Estimates, from a fitted model

ML-estimated band gap [electron-volts]:
Gd$_3$NbO$_7$ 4.0
Ge$_{0.969}$Ga$_{0.0234}$In$_{0.0026}$W$_{0.005}$O$_2$ 4.7
Rb$_{0.9}$Cs$_{0.1}$ZnF$_3$ 7.7
LaZn0.95Cu0.05PO 1.5
Na$_2$S$_4$SnZn 2.6
AlNiO$_6$Sm$_2$ 1.8
Cu$_2$CdSn$_{0.55}$Ge$_{0.45}$S$_4$ 1.6
Hf0.9Ge0.1S3 2.0